Estimated by a model fitted to DFT

Pm-3m CoGa(110) on Pnma Cr3C(010) was studied in ML-r²SCAN+rVV10, where its work of separation (WoS) equals 4.68 J/m2.
A15 Nb₃Au (100) on top of cubic NaF (100) was studied in ML-r²SCAN+rVV10 (remark: this method failed a lab check: work of separation), where its work of separation (WoS) equals 0.79 J/m2.
Within ML-r²SCAN+rVV10, L12 ThRh₃ (111) on top of fcc Ac (111) is found to have a work of separation (WoS) of 3.13 J/m2.
Within ML-r²SCAN+rVV10, tetragonal Mo₅Ge₃ (110) on top of trigonal SiO₂ (011̄1) (remark: this method failed a lab check: work of separation) is found to have a work of separation (WoS) of 2.04 J/m2.
Within ML-r²SCAN+rVV10, Ti (0001) deposited on B-type pentoxide-structured Ta₂O₅ (100) (remark: this method failed a lab check: a work of adhesion's change between two substrates) is found to have an interfacial cleavage energy of 3.37 J/m2.
I4/m Zr5Te4(110) on Fm-3m Rh(110) was studied in ML-r²SCAN+rVV10, where its work of separation (WoS) equals 2.79 J/m2.
Within ML-r²SCAN+rVV10, cubic LaPt₂ (111) on top of B2 ErMg (111) is found to have a work of separation (WoS) of 3.13 J/m2.
bcc Na (100) on top of γ-Sr₂GeSe₄ (100) was studied in ML-r²SCAN+rVV10 (remark: this method failed a lab check: work of separation), where its work of separation (WoS) equals 0.9 J/m2.